Neural-network predictions for known or invented materials (not first-principles results):

KAgCdF4 (Imma, #74) by ML-r2SCAN => predicted band-gap energy 2.07 eV
melt-quenched amorphous C0.74H0.15Si0.11 (mass density 2.531 g cm⁻³) by ML-r²SCAN+rVV10 (remark: a learned potential made the glass) => formation energy E_f 0.45 eV per atom
Re (P63/mmc, #194), dilute Cu impurity by ML-r2SCAN => enthalpy of solution from the pure element 0.74 eV
RaNiP2O7 (P21/c), (10-1) surface by ML-r2SCAN => surface energy γ 0.53 J m⁻²
Ni(001) on CaZrO3(001) by ML-r²SCAN+rVV10 with HSE06 band edges => Schottky barrier height for electrons 1.85 eV
β-Ga0.5Al1.5O3/β-Ga2O3 heterojunction on β-Al1.5Ga0.5O3(−201) by an ML model of a dielectric-dependent hybrid + SOC (remark: this method failed a lab check) => valence band lineup (β-Al1.5Ga0.5O3 measured from β-Ga2O3) -0.41 eV
bilayer Au2S by ML-r²SCAN+rVV10 (remark: this method failed a lab check) => interlayer separation energy 0.357 J m⁻²
(100) Cu2Au3Al surface (Pmm2, #25) by ML-RPBE => hydrogen adsorption energy calculated with the RPBE functional 0.08 eV